These calculated values have been blurred a little, so none is exact

When Li on Al's site in wurtzite AlN is calculated with approximate HSE06, the thermodynamic -1/-2 level above the valence band is 1.92 eV.
When arsenic replacing a gallium atom paired with a gallium vacancy in zinc-blende GaAs is calculated with approximate HSE06 (remark: As_Ga–v_Ga can rearrange into a lower defect), the 0/-1 charge-state transition energy above the VBM is 0.01 eV.